CuAlP2Se6 (space group R3), at a temperature of 300 K by ML-r2SCAN+rVV10 -> isotopically pure lattice thermal conductivity 2.13 W/mK
Nd2USe5 (space group Pnma) by ML-r2SCAN+rVV10 -> average LTC at 300 K excluding isotope scattering, from r2SCAN Boltzmann transport calculations 1.73 W/mK
KPb (space group I4_1/acd) by ML-r2SCAN -> average LTC at 300 K excluding isotope scattering, from r2SCAN Boltzmann transport calculations 0.33 W/mK
K3GaTe3 (space group P2_1/c) by ML-r2SCAN -> average LTC at 300 K excluding isotope scattering, from r2SCAN Boltzmann transport calculations 0.34 W/mK
KSbTeO6 (space group P-31c) by ML-r2SCAN -> average LTC at 300 K excluding isotope scattering, from r2SCAN Boltzmann transport calculations 7.0 W/mK
BaSiP2Se8 (space group P-3), at a temperature of 300 K by ML-r2SCAN+rVV10 -> isotopically pure lattice thermal conductivity 0.64 W/mK
Y2NpO6 (space group Immm) by ML-r2SCAN -> average LTC at 300 K excluding isotope scattering, from r2SCAN Boltzmann transport calculations 8.4 W/mK
CaCO3·H2O (space group Cmcm), at 300 K by ML-r2SCAN -> isotopically pure lattice thermal conductivity 3.23 W/mK
Be4TeSe3 (space group R3m) by ML-r2SCAN+rVV10 -> average LTC at 300 K excluding isotope scattering, from r2SCAN Boltzmann transport calculations 74 W/mK
Ra2GdNpO6 (space group Fm-3m), at 300 K by ML-r2SCAN -> isotopically pure lattice thermal conductivity 3.21 W/mK
ZnAlPO (space group Pm), temperature: 300 by ML-r2SCAN -> average LTC at 300 K excluding isotope scattering, from r2SCAN Boltzmann transport calculations 9.7 W/mK
Ba2SnO2S2 (space group C2/m), at a temperature of 300 K by ML-r2SCAN -> isotopically pure lattice thermal conductivity 3.4 W/mK
indite (iron thioindate) by ML-r2SCAN -> average LTC at 300 K excluding isotope scattering, from r2SCAN Boltzmann transport calculations 5.3 W/mK
Al3GeHfN3 (space group R3), temperature: 300 by ML-r2SCAN -> average LTC at 300 K excluding isotope scattering, from r2SCAN Boltzmann transport calculations 17.3 W/mK
AlHf3N5 (space group P-31m), at 300 K by ML-r2SCAN -> isotopically pure lattice thermal conductivity 9.5 W/mK
Ba2SiTe4 (space group Pnma), at 300 K by ML-r2SCAN+rVV10 -> isotopically pure lattice thermal conductivity 0.38 W/mK
Rb3Ag2InS4 (space group P21/c), temperature: 300 by ML-r2SCAN+rVV10 -> average LTC at 300 K excluding isotope scattering, from r2SCAN Boltzmann transport calculations 0.37 W/mK
FrLiLa2O4 (space group Cmcm) by ML-r2SCAN -> average LTC at 300 K excluding isotope scattering, from r2SCAN Boltzmann transport calculations 2.49 W/mK
Mg2CdSe3 (space group Cc), at a temperature of 300 K by ML-r2SCAN -> isotopically pure lattice thermal conductivity 6.0 W/mK
Y4Ga2P9H9O27 (space group P2), at 300 K by ML-r2SCAN -> isotopically pure lattice thermal conductivity 1.63 W/mK
BeZnSe2 (space group Pmn21), at 300 K by ML-r2SCAN+rVV10 -> isotopically pure lattice thermal conductivity 21.4 W/mK
Ga4Te3 (space group Pnnm) by ML-r2SCAN+rVV10 -> average LTC at 300 K excluding isotope scattering, from r2SCAN Boltzmann transport calculations 1.10 W/mK
C12H11NO2S (space group P-1), at a temperature of 300 K by ML-r2SCAN -> isotopically pure lattice thermal conductivity 1.51 W/mK
La2FeO4 (space group P4/ncc), at 300 K by ML-r2SCAN -> isotopically pure lattice thermal conductivity 3.3 W/mK
BaRaTeSO8 (space group P2_1/c), at a temperature of 300 K by ML-r2SCAN -> isotopically pure lattice thermal conductivity 0.81 W/mK
NaIrF4 (space group Pbcn), at a temperature of 300 K by ML-r2SCAN+U -> isotopically pure lattice thermal conductivity 2.06 W/mK
LaSnF7 (space group P2_1/c), at a temperature of 300 K by ML-r2SCAN -> isotopically pure lattice thermal conductivity 1.48 W/mK
Ge3B3C10N7 (space group C2), at a temperature of 300 K by ML-r2SCAN -> isotopically pure lattice thermal conductivity 27.2 W/mK
MnNiIBr3 (space group C2/c), at a temperature of 300 K by ML-r2SCAN+U+rVV10 -> isotopically pure lattice thermal conductivity 1.78 W/mK
Cs2K4Sr3I6Cl6 (space group P-1), at a temperature of 300 K by ML-r2SCAN+rVV10 -> isotopically pure lattice thermal conductivity 0.38 W/mK
GaH2PO3 (space group C2), at a temperature of 300 K by ML-r2SCAN -> isotopically pure lattice thermal conductivity 2.62 W/mK
europium diiodide (space group Pnma), at a temperature of 300 K by ML-r2SCAN+rVV10 -> isotopically pure lattice thermal conductivity 0.72 W/mK